Estimates from a network trained on simulations for real and hypothetical materials.

Calculations on RbAgBr<sub>6</sub> in P2<sub>1</sub>2<sub>1</sub>2<sub>1</sub>, no. 19 with ML-HSE06 yield an estimated band gap of 2.28 eV.

Calculations on the KNbO<sub>3</sub>/SrHfO<sub>3</sub> interface, strained to K<sub>0.5</sub>Na<sub>0.5</sub>Ta<sub>0.5</sub>Nb<sub>0.5</sub>O<sub>3</sub> (001) with an ML model of a dielectric-dependent hybrid + spin-orbit coupling (remark: this method failed a lab check) yield an electron barrier from the first layer into the second of 3.08 eV.

With an ML model of a dielectric-dependent hybrid + spin-orbit coupling, we obtain for the KTaO<sub>3</sub>/PbHf<sub>0.25</sub>Ti<sub>0.75</sub>O<sub>3</sub> interface, strained to SrTiO<sub>3</sub> (001) (remark: this method failed a lab check) an electron barrier from the first layer into the second of -0.14 eV.

Calculations on the (110) surface of Sc2Sn2O7 in C2/m with ML-r2SCAN+rVV10 yield an ionization energy of 7.31 eV.

Calculations on amorphous Fe62B16Ti17Cr5 with ML-r2SCAN (remark: a learned potential made the glass; the modulus is about 15% above a fully relaxed glass's) yield a Young's modulus of 150 GPa.

With ML-r2SCAN, we obtain for CsClO<sub>4</sub> in R-3, no. 148 a formation energy of -0.71 eV per atom.

Calculations on SiScTiO<sub>x</sub>N<sub>y</sub> glass (Si:Sc:Ti = 75:16:9, O:N = 63:37) with an ML model of a learned potential yield a density of 2.86 g/cm³.

Calculations on ordered PbHf<sub>0.75</sub>Ti<sub>0.25</sub>O<sub>3</sub> in I4mm, no. 107 with ML-HSE06 yield an electronic permittivity of 5.21.